{"formula": "Sb₂₂As₂₃Se₃₈Te₁₇ glass", "xc": "ML-r2SCAN with HSE06's shift", "remark": "a learned potential made the glass; this method failed a lab check", "predicted optical band gap (Tauc) [eV]": 1.05}
{"formula": "Si₀.₈Mg₀.₁₆Ba₀.₀₄O₀.₄₆N₀.₈₉₃ glass", "xc": "ML-r2SCAN with HSE06's shift", "remark": "a learned potential made the glass; this method failed a lab check", "predicted optical band gap (Tauc) [eV]": 4.81}
{"formula": "69WO₃-11.1K₂O-14GeO₂-5.8Na₂O glass (mol%)", "xc": "ML-r2SCAN with HSE06's shift", "remark": "a learned potential made the glass; this method failed a lab check", "predicted optical band gap (Tauc) [eV]": 4.31}
{"formula": "As₅₀Sb₁₃In₁₀S₂₇ glass", "xc": "ML-r2SCAN with HSE06's shift", "remark": "a learned potential made the glass; this method failed a lab check", "predicted optical band gap (Tauc) [eV]": 0.75}
{"formula": "amorphous W50Hf33P17 oxide", "xc": "ML-r2SCAN with HSE06's shift", "remark": "a learned potential made the glass; this method failed a lab check", "predicted optical band gap (Tauc) [eV]": 4.26}
{"formula": "amorphous Sb84B16 oxide", "xc": "ML-r2SCAN with HSE06's shift", "remark": "a learned potential made the glass; this method failed a lab check", "predicted optical band gap (Tauc) [eV]": 3.20}
{"formula": "Sb₂₈Ti₁₂S₆₀ glass", "xc": "ML-r2SCAN with HSE06's shift", "remark": "a learned potential made the glass; this method failed a lab check", "predicted optical band gap (Tauc) [eV]": 1.60}
{"formula": "94PbO-6SiO₂ glass (mol%)", "xc": "ML-r2SCAN with HSE06's shift", "remark": "a learned potential made the glass; this method failed a lab check", "predicted optical band gap (Tauc) [eV]": 2.72}
{"formula": "amorphous As52In29S19", "xc": "ML-r2SCAN with HSE06's shift", "remark": "a learned potential made the glass; this method failed a lab check", "predicted optical band gap (Tauc) [eV]": 0.81}
{"formula": "57.9SrO-25.8La₂O₃-16.4TiO₂ glass (mol%)", "xc": "ML-r2SCAN with HSE06's shift", "remark": "a learned potential made the glass; this method failed a lab check", "predicted optical band gap (Tauc) [eV]": 4.48}
{"formula": "P₀.₆₃Zn₀.₃₇O₁.₂₂₈N₀.₄₇₈ glass", "xc": "ML-r2SCAN with HSE06's shift", "remark": "a learned potential made the glass; this method failed a lab check", "predicted optical band gap (Tauc) [eV]": 4.88}
{"formula": "Mo₂₇Se₅₀Te₂₃ glass", "xc": "ML-r2SCAN with HSE06's shift", "remark": "a learned potential made the glass; this method failed a lab check", "predicted optical band gap (Tauc) [eV]": 1.43}
{"formula": "Hf₀.₆₈Zr₀.₁₇Ti₀.₀₉Si₀.₀₆O₀.₈N₀.₈ glass", "xc": "ML-r2SCAN with HSE06's shift", "remark": "a learned potential made the glass; this method failed a lab check", "predicted optical band gap (Tauc) [eV]": 3.09}
{"formula": "35.4Al₂O₃-22B₂O₃-23.6GeO₂-18.9SiO₂ glass (mol%)", "xc": "ML-r2SCAN with HSE06's shift", "remark": "a learned potential made the glass; this method failed a lab check", "predicted optical band gap (Tauc) [eV]": 5.43}
{"formula": "Ge₁₉As₂₈Se₄₀S₁₃ glass", "xc": "ML-r2SCAN with HSE06's shift", "remark": "a learned potential made the glass; this method failed a lab check", "predicted optical band gap (Tauc) [eV]": 1.55}
{"formula": "amorphous Si63Ca37 oxynitride with 23% N", "xc": "ML-r2SCAN with HSE06's shift", "remark": "a learned potential made the glass; this method failed a lab check", "predicted optical band gap (Tauc) [eV]": 5.50}